Estimates, from a fitted model

InAs$_{0.38}$Sb$_{0.62}$ — ML-estimated band gap: 0.14 eV
Ti$_{1.87}$Zr$_{0.2}$Al$_{2.898}$Ni$_{1.032}$ — ML-estimated Debye temperature: 549 K
Sc2Cr3S12 (R-3c) — ML-estimated lattice constant a: 12.70 ångströms
HfS — ML-estimated linear thermal expansion coefficient: 7.1 10⁻⁶/K